Estimates, from a fitted model

# ML-estimated bandgap [eV]
N0.03P0.97Te5 is 0.65
Cs0.85K0.15ClO4 is 7.70
Mg1.61Ti0.39N2 is 2.60
KYSnS4 is 2.52
P63/mmc Li2.3K0.7As is 1.63
Ag5Sm4Sn4O16F is 3.01
DyBi4SeClO9 is 3.08
ErPdSb is 0.22